Estimates for ideal, clean interfaces

ML-r2SCAN+rVV10 run on Pm-3m BaSnO3(100) on Pbca PdSe2(001) finished: interface separation energy = 0.68 J/m^2
ML-r2SCAN+rVV10 run on Fm-3m Ir2P(111) on Pm-3m HoRh(100) finished: interface separation energy = 4.26 J/m^2
ML-r2SCAN+rVV10 run on MgAu(110)/FeSi(110) (remark: this method failed a lab check: work of separation) finished: interface separation energy = 2.49 J/m^2
ML-r2SCAN+rVV10 run on Fe(100)/NiB(111) finished: interface separation energy = 4.56 J/m^2